# Properties predicted by machine learning for possibly hypothetical materials (not simulated directly)

ML-r²SCAN run on Zr2Al3Ga2Mo2IrPt [#35] finished: ΔH_f = -0.7 eV atom⁻¹
ML-r2SCAN+rVV10 with HSE06 band edges run on Pnma AlO2H(100) on P42/nmc ZrO2(001) finished: hole barrier from the film into the substrate = 0.3 eV
ML-r²SCAN run on La3TbNi2Sn4 (10-14) surface [#166] finished: WF = 3.5 eV
ML-DD-RSH-CAM run on BaTe3 [#113], Sc incorporated on the Te sublattice (Sc_Te) (remark: further charges may be stable) finished: trap level E_t − E_v (0/1−) = 1.0 eV
ML-r2SCAN+rVV10 run on CaYAgS3 [#63] finished: K_0 = 60 GPa
ML-r2SCAN+rVV10 run on CeH2I [P-3m1] finished: effective mass of electrons = 15 m0
ML-r2SCAN and HSE06 run on NaTb2GeO6 [#14] finished: ε_s = 15
ML-r²SCAN run on Zr [#194], single lanthanum impurity atom finished: heat of solution ΔH_sol from the pure element = 0.7 eV
ML-r2SCAN+rVV10, from the Fermi surface run on HgNiFe [#189] finished: average unscreened plasma frequency = 4.7 eV
ML-r²SCAN run on TlAg2SbS4 [#40] finished: ε_elec from r2SCAN = 7.0
ML-r2SCAN+rVV10 with HSE06 band edges run on LaLuO3 (111) contacted by Al (111) (remark: this method failed a lab check) finished: n-type Schottky barrier = 2.6 eV
ML-r2SCAN+rVV10 run on Ga4SnSb2Se (001) surface [#121], from the bulk band edges finished: ionisation energy = 4.6 eV
ML-r2SCAN+rVV10 run on amorphous Al58Co23Y19 oxide (remark: a learned potential made the glass) finished: density = 4.1 g/cc
ML-r2SCAN with HSE06 band edges run on Zn2TiO4 [#95], H interstitial defect (H_i) (remark: further charges may be stable) finished: trap level E_t − E_v (1+/0) = 3.6 eV
ML-r²SCAN run on crystalline Mo3WN4 deposited on amorphous Al2O3 (remark: a learned potential made the glass) finished: rigid work of separation = 1.7 J m⁻²
ML-r²SCAN run on CsCu2NbO4 [I4/mcm], (310) surface finished: ionisation energy = 4.1 eV
ML-r2SCAN+rVV10 run on Ca2La2Hf3Te3Se8 [#2] finished: modulus of rigidity = 23 GPa
ML-r²SCAN run on amorphous iron-scandium (88 at.% Fe and 12 at.% Sc) (remark: a learned potential made the glass; the modulus is about 15% above a fully relaxed glass's) finished: Young's modulus of elasticity = 122 GPa
ML-r2SCAN+rVV10 run on amorphous Si25.8Al4.9La4.2O65.2 (remark: a learned potential made the glass) finished: density = 2.9 g/cc
ML-r2SCAN+rVV10 run on YMg4Ag3GeS9 [#25] (remark: without LO-TO splitting) finished: highest optical phonon frequency at Γ = 402 cm^-1
ML-r2SCAN0 run on Ac2Mo3O12 [#60] finished: ε_s = 7
ML-HSE run on CrVSe3 [P21/m] finished: ΔH_f = -1.0 eV atom⁻¹
ML-r2SCAN+rVV10 run on Y4Te3Se4 [#12] finished: K_0 = 46 GPa
ML-r²SCAN run on CoGeO3 [#62] finished: ΔH_f = -1.5 eV atom⁻¹